# Learned estimates of DFT results for known or invented materials

| Compound | Space group | Case | Method | Remark | Result |
|---|---|---|---|---|---|
| Al2Se2S | I41md, No. 109 | Ti-on-Al substitution, in the growth limit that most favours this defect | ML-r²SCAN+rVV10 with HSE06 band edges | further charges may be stable | energy of defect formation with the Fermi level at the gap centre 1.23 eV |
| Sr5La6GaPd8 | P4/mbm, No. 127 | - | ML-DFT-r2SCAN | - | bulk modulus B 47.9 GPa |
| Fm-3m NiO(100) on I-42d ZnGeAs2(100) | - | - | ML-r²SCAN+rVV10 | this method failed a lab check | work of separation 0.90 J m-2 |
| Ag2SrS2(0001) (P-3m1) with a cubic HfO2(110) overlayer | - | - | ML-r²SCAN+rVV10 with HSE06 band edges | - | hole barrier from HfO2 into Ag2SrS2 -1.36 eV |
| LiGaO2(010)–Pt(111) interface | - | - | ML-r²SCAN+rVV10 with HSE06 band edges | - | Φ_Bn 2.18 eV |
| V2S3Br2Cl3O15 | P21, No. 4 | - | ML-G0W0 with spin-orbit coupling | - | predicted band gap 2.79 eV |
| Sr3Pd2Mg3 | P-31m, No. 162 | - | ML-r²SCAN+rVV10 | - | bulk modulus B 32.7 GPa |
| MoBC | P63mc | - | ML-DFT-r2SCAN | - | bulk modulus B 341 GPa |
| CsGeF3 | P63/mmc, No. 194 | - | ML-r²SCAN+U | - | predicted band gap 4.37 eV |
| CuInS2(101) with a NaCl(100) overlayer | - | - | ML-r²SCAN+rVV10 with HSE06 band edges | - | hole barrier from NaCl into CuInS2 -2.61 eV |
| RbBaBi6 | Fm-3m, No. 225 | - | ML-r²SCAN+rVV10 | - | plasma frequency 6.21 eV |
| AgBi2S4 | P3m1, No. 156 | - | ML-r²SCAN+rVV10 | - | plasma frequency 1.91 eV |
| C2/m NbAs2(10-1) on P4/nmm LaOCl(001) | - | - | ML-r²SCAN+rVV10 with HSE06 band edges | this method failed a lab check | Φ_Bn 2.58 eV |
| interface of Sr0.5Pb0.5SnO3 with K0.5Ag0.5NbO3, coherently strained to (001)-oriented K0.5Ag0.5NbO3 | - | - | an ML model of a dielectric-dependent hybrid + SOC | this method failed a lab check | hole barrier from Sr0.5Pb0.5SnO3 into K0.5Ag0.5NbO3 0.21 eV |
| AuSn4(001) on a CaSb2O6(11-20) substrate | - | - | ML-r²SCAN+rVV10 with HSE06 band edges | this method failed a lab check | Φ_Bn 1.10 eV |
| MnPd electrode on amorphous ZrO2 | - | - | ML-DFT-r2SCAN | a learned potential made the glass; this method failed a lab check | effective workfunction Φ_eff 4.40 eV |
| LaGa3O3 | P-3m1, No. 164 | - | ML-DFT-r2SCAN | - | intraband plasma energy at the r2SCAN level 2.62 eV |
| Cr5InGa2FeS12 | C2, No. 5 | S on the Cr site | ML-DFT-HSE06 | further charges may be stable | (0/-) thermodynamic transition level above the valence band edge 0.92 eV |
| RbBSe3 | P21/c, No. 14 | H interstitial | ML-DD-RSH-CAM | further charges may be stable | (0/-) thermodynamic transition level above the valence band edge 1.39 eV |
| CaMnSn2O6 | R3, No. 146 | - | ML-DFT-r2SCAN | - | bulk modulus B 144 GPa |
| LiPb(10-11) on a CdBr2(0001) [4H polytype] substrate | - | - | ML-r²SCAN+rVV10 with HSE06 band edges | this method failed a lab check | Φ_Bn -0.04 eV |
| orthorhombic BaGe2 | - | H interstitial, in the growth limit that most favours this defect | ML-r²SCAN with HSE06 band edges | further charges may be stable | energy of defect formation with the Fermi level at the gap centre 1.30 eV |
| Cs2Al2SeS2O | P-1, No. 2 | - | ML-DFT-r2SCAN | - | average LTC at room temperature excluding isotope scattering, from r2SCAN Boltzmann transport calculations 0.83 W/mK |
| Zn2Cu3Ge2 | Immm, No. 71 | - | ML-DFT-r2SCAN | - | plasma frequency 7.10 eV |